Estimates from a network trained on simulations for materials that may not exist.

With ML-DFT (r2SCAN), we obtain for Y$_4$Fe$_3$Sn [Cc] a predicted energy band gap of 0.0 eV.
With ML-r2SCAN+rVV10, we obtain for C13H18ClNO [P-1] a hole effective mass of 10 m_0.